Estimates, from a fitted model

For each compound: ML-estimated atomic volume [Å³]; ML-estimated thermal conductivity λ [W m⁻¹ K⁻¹]; ML-estimated Debye temperature [K]
RbLiTiF<sub>6</sub>, 14.4, 1.64, 320
CaGeN<sub>2</sub>, 13.2, 13.4, 510
Na<sub>3</sub>Re<sub>2</sub>Cl<sub>10</sub>O, 25, 0.83, 160
Ba<sub>2</sub>Bi<sub>2</sub>S<sub>3</sub>O<sub>2</sub>, 25, 0.95, 210
Ba0.35Sr0.65TiO3, 12.2, 4.33, 480
RuCe3Cl3, 27, 1.04, 190
K<sub>2</sub>H<sub>5</sub>S<sub>2</sub>BC<sub>2</sub>O<sub>5</sub>, 13.3, 1.08, 270
GdInIr, 21, 11.1, 210
CsCu<sub>2.95</sub>Rb<sub>0.05</sub>O<sub>2</sub>, 22, 1.23, 170
As<sub>2</sub>Cs<sub>2</sub>O<sub>6</sub>, 19.9, 1.71, 200
Mo3H15S4N3O3, 11.7, 2.13, 270
MgCdH<sub>4</sub>Br<sub>0.8</sub>N<sub>3.2</sub>O<sub>10</sub> [No. 15], 12.2, 1.25, 280
C8H7BrO2Nb, 12.0, 2.24, 250
KErGe<sub>2</sub>O<sub>6</sub>, 14.5, 2.92, 400
P<sub>2</sub>Zn<sub>3</sub>Bi<sub>4</sub>O<sub>14</sub>, 13.5, 1.39, 310
CsIn<sub>0.6</sub>Ga<sub>0.4</sub>Te<sub>2</sub>, 41, 0.60, 120
Cu3In4DyO12, 11.2, 3.17, 450
SrTiSF<sub>4</sub>, 15.8, 1.45, 330
BaGd<sub>2</sub>CuS<sub>5</sub>, 23, 1.05, 270
O<sub>6</sub>OsSr<sub>2</sub>Zn [No. 164], 12.4, 2.10, 340
CCsH<sub>7</sub>NdO<sub>8</sub>S<sub>2</sub>, 12.7, 0.87, 260
Y3N2, 18.0, 25.1, 410
RuPbIO<sub>4</sub>, 16.5, 1.41, 220
Te2AsClF16, 16.1, 1.06, 170
La<sub>3</sub>PO<sub>3</sub>, 20, 1.95, 310
Ba2FeNi2SO6, 15.1, 2.05, 330
Cr<sub>0.96</sub>Fe<sub>0.04</sub>N<sub>0.86</sub>, 8.8, 10.5, 720
Sr<sub>3</sub>YNb<sub>2</sub>O<sub>9</sub>, 13.9, 1.93, 460
AgVH8O4F6, 10.1, 0.91, 260
LaNb<sub>2</sub>NaS<sub>7</sub>, 22, 0.76, 270
TaH<sub>3</sub>CINF<sub>9</sub> [No. 2], 14.5, 0.93, 170
NaCu2SeO3F2, 13.0, 1.41, 330